Estimates, from a fitted model

For each compound: ML-estimated band gap energy [electron volts]; ML-estimated formation enthalpy [eV/atom]; ML-estimated bulk modulus [GPa]
Ga1.65Sb0.35Se0.3: 0.72, -0.21, 49
Hf0.92W0.08Br3: 0.94, -1.52, 16
La6Al1.8In0.2SiS14: 2.92, -2.04, 62
CsPbI0.9Br2.1: 2.20, -1.31, 14
Ge0.57TePb0.43: 0.47, -0.27, 33
HoFe0.39Cr0.61O3: 1.99, -3.06, 190
Be2Zn2Sb3: 0.73, -0.08, 59
RbSiSbS4: 2.59, -0.87, 18